We used a machine-learned model to estimate what the named method would give for every value below; these are not calculations or measurements. Some random noise has been added.

Going by ML-DFT-r2SCAN, the interfacial segregation energy (energy at the preferred interface site, taking the semiconductor interior as zero) for the Hf2Cu/Si (110) interface with the Ni_i defect (remark: an idealized interface) should be -1.6 eV.
In the case of the N_Ge–Va_Si complex in zinc-blende SiGe (atomically ordered alloy), the binding energy of the complex for neutral pair from neutral constituents (energy released on pairing) from ML-DFT-HSE06 is 2.5 eV.
Note on the Au (001)/Pd2Si (11-21) (Fe2P structure) interface with 7.5e14 atoms/cm² of C (remark: not checked against measurements): relaxed work of separation with ML-DFT-r2SCAN is about 0.7 J m-2.
Property: binding energy (positive if they attract) (between neutral defects); system: a Hf–Bi defect pair (Hf_Ge–Bi_O) in rutile germanium(IV) oxide (P42/mnm); ML-DFT-HSE06 value: about -0.4 eV.
For the Ga_Si substitutional defect where HfH2 (relaxed from COD 2310961) meets Si (001) (remark: an idealized interface), the ML-DFT-r2SCAN segregation energy (minimum dopant energy over interface sites minus its energy within the semiconductor) is -0.95 eV.
The ML-DFT-r2SCAN functional places the best-site segregation energy (interface minus semiconductor interior) for an interstitial B atom at the interface between a-Ti0.8Si0.2O2 and SiGe (001) (remark: an idealized interface; a learned potential made the glass) at -3.60 eV.
For a system consisting of the Sc-vacancy pair (Sc_Si–V_C) in 3C-silicon carbide (F-43m), the ML-DFT-HSE06 Eb (isolated defects minus complex) for neutral defects is about 3.33 eV.
Result for an overlayer of Os (0001) on TiSi2 (010) (C54 structure) with N at an areal density of 2.5 nm^-2 at the buried interface (remark: not checked against measurements), ML-DFT-r2SCAN level, relaxed separation work: 3.5 J m-2.
Using ML-DFT-HSE06, we find that the binding energy of the complex (isolated defects minus complex) for neutral pair from neutral constituents for the (Sn_Ge–Li_i) defect complex in zinc-blende SiGe (ordered alloy) is 0.3 eV.
Using ML-r2SCAN+rVV10, we find that the relaxed film-substrate work of separation for the Cd (0001)/ReB2 (10-10) (rhenium diboride structure) stack with 7.4 atoms of Cl per square nanometre between the layers (remark: this method has passed no lab check, and failed one on pairs that react) is 0.88 J m-2.
In this work, the impurity-modified work of separation for Cu (001)/Ta3N5 (110) (pseudobrookite structure) with F at 10.7 atoms per nm² between film and substrate (remark: not checked against measurements) at the ML-DFT-r2SCAN level is about 1.2 J m-2.
The ML-DFT-r2SCAN result for the segregation energy (final minus initial energy as the dopant leaves the semiconductor interior for the best interface site) of interstitial Au at the interface of NiSi2 on Ge (110) (remark: an idealized interface) is about -1.7 eV.
With exchange and correlation described by ML-DFT-r2SCAN, the segregation energy per dopant atom for substitutional N on the Si site at the buried interface of PtGe-covered Si (001) (remark: an idealized interface) is about -2.0 eV.
Within ML-DFT-HSE06, the stepwise interstitial binding energy for a vacancy whose nearest neighbours include three In in Si with the vanadium interstitial attached (remark: all defects neutral) comes to about 1.4 eV.
Note that the ML-DFT-HSE06 complex binding energy for neutral pair from neutral constituents (> 0 is attractive) for the Mn–Zn complex (Mn$_{i}$–Zn$_{Ge}$) in zinc-blende SiGe (ordered alloy structure) is 1.9 eV.
